Crystal & Space group & Theory & Remark & Result \\
\hline
amorphous Ge14Si19Te30Se37 & - & ML-r²SCAN+D3 & a learned potential made the glass & predicted gap without tail states 1.44 eV \\
Cs$_3$Ga$_7$Sn$_6$As$_4$ & #216 & ML-hybrid DFT (HSE06) & - & predicted band gap 0.45 eV \\